# Learned estimates of DFT results

Calculations on rhombohedral HIN2Sr4 (R-3m) with ML-r2SCAN+rVV10 yield an effective mass of electrons of 0.9 mₑ.